Surrogate-model predictions.

With ML-r2SCAN, we obtain for amorphous Mg30Al29Ga24Ti17 oxide (remark: a learned potential made the glass) an E_form of -2.85 eV/atom. Calculations on the (113) surface of HfFePd6 (space group P4/mmm) with ML-r2SCAN yield a surface energy per unit area of 1.88 J m-2.